Estimates, from a fitted model

# ML-estimated band-gap energy [eV]; ML-estimated optical dielectric constant; ML-estimated formation enthalpy per atom [eV/atom]; ML-estimated rigidity modulus [gigapascals]; ML-estimated volume per atom [Å³]
ZnBaGeS4: 3.55 4.77 -1.28 19.8 25
RhCeO3: 1.32 8.3 -2.49 65 12.2
Sm0.04Dy0.96NiBi: 0.07 18.4 -0.76 51 22
Sm0.96Eu0.04BrO: 4.50 4.15 -3.27 27.9 21
SnZnSrS4: 2.86 4.99 -1.21 20.2 25
Ba3Te3Ni2W3O20: 3.08 4.40 -2.09 37.4 13.9
GaAs0.02P0.98: 2.23 9.2 -0.52 55 20
Ba0.15Sr0.85S: 4.02 4.35 -2.45 32.8 28
GaAs0.99N0.01: 1.31 11.0 -0.40 46.8 22
MoCs5O4N: 2.32 3.47 -1.56 9.3 26
Ti2TeH6: 1.29 8.4 -0.32 37.0 9.5
Sn4P4Pt: 0.70 18.5 -0.34 44.0 22
Zn0.87Ni0.13O: 3.35 3.79 -1.73 45.4 11.7
Os4Cl8O9: 1.37 5.8 -0.78 11.1 19.7
K4Ce2Se5O15: 3.21 2.95 -1.97 19.7 17.0
HgLi2O2: 3.30 3.83 -1.48 23.6 12.7